{"compound": "ZnPuS3", "space_group": "C2/m", "system": "(10-1) surface", "method": "ML-DFT (r2SCAN)", "VBM depth below vacuum [eV]": 6.03}
{"compound": "rhombohedral Gd₂ZrSi₃O₁₁(112̄3)", "space_group": "R3̄m", "method": "ML-DFT (r2SCAN)", "VBM depth below vacuum [eV]": 6.75}
{"compound": "monoclinic boron arsenide(010)", "space_group": "Cm", "method": "ML-r2SCAN+rVV10", "VBM depth below vacuum [eV]": 5.19}
{"compound": "orthorhombic Ho₂Cu₂Ti₃O₁₀(010)", "space_group": "Cmce", "method": "ML-DFT (r2SCAN)", "remark": "4f levels left out", "VBM depth below vacuum [eV]": 5.65}
{"compound": "Sr5Ta4O15", "space_group": "P-3m1", "system": "(10-13) surface", "method": "ML-r2SCAN+rVV10", "VBM depth below vacuum [eV]": 5.68}
{"compound": "luzonite-type In₀.₂₅Ga₀.₇₅As(110)", "method": "ML-DFT (r2SCAN)", "VBM depth below vacuum [eV]": 5.15}
{"compound": "trigonal Eu₃Rh₂H₁₂(112̄2)", "space_group": "P3̄m1", "method": "ML-r2SCAN+rVV10", "VBM depth below vacuum [eV]": 2.59}
{"compound": "WS2", "space_group": "P-62c", "system": "(21-30) surface", "method": "ML-r2SCAN+rVV10", "VBM depth below vacuum [eV]": 5.32}